amorphous Si49Ge24Se27 by ML-r2SCAN+rVV10 (remark: a learned potential made the glass) → density 3.77 g/cm³
a-(WO3)0.55(SiO2)0.26(ZrO2)0.19 by ML-r2SCAN+rVV10 (remark: a learned potential made the glass) → density 4.66 g/cm³
a-Si0.81Zr0.19O0.412N1.059 by ML-r2SCAN+rVV10 (remark: a learned potential made the glass) → density 3.47 g/cm³
a-(SnO2)0.795(Ga2O3)0.102(K2O)0.102 by ML-r2SCAN+rVV10 (remark: a learned potential made the glass) → density 5.77 g/cm³